Estimates, from a fitted model

# ML-estimated Young modulus [GPa]; ML-estimated Debye temperature [K]
Zr0.75Sm0.25C is 319, 598
TiGa0.07Si1.93 is 264, 689
TiNbC2 is 502, 841
V3Fe2PO4 is 188, 458
I0.1S0.9O3 is 22.8, 257
AlAgSO is 73, 293
Ti0.97In0.03 is 119, 397
TiGe is 196, 473
CdCu3Zr4O12 is 207, 501
RbTa2N5 is 143, 308
Zr0.99La0.01V2 is 62, 230
Im-3m Ti0.885P0.0112Cr0.1008O0.0018 is 109, 342
Ti6AlSiO4 is 248, 597
Ti0.26W0.74C is 532, 621
Gd2Hf3In is 103, 215
Ni4Sn9.2Sb2.8 is 104, 245
Ag2Se0.97S0.03 is 34.9, 154
MgRe is 168, 301
Ni3MgO is 175, 388
As12O29 is 151, 491
I4/mmm TiFe2.4Be9.6 is 274, 825
Ti5Ge is 160, 413
Mn2N0.8592S0.0548 is 212, 485
Ni3B3H16S2 is 34.0, 352
P63/mmc Au0.02Mg0.98 is 47.7, 374
Fm-3m NbC0.783Ge0.087 is 384, 602
Pnma GaCo3 is 165, 370
Dy2Zr2Pb3O13 is 165, 371
GeIrO4 is 272, 504
Ti2CTe is 206, 474
Al3IrTi4 is 180, 412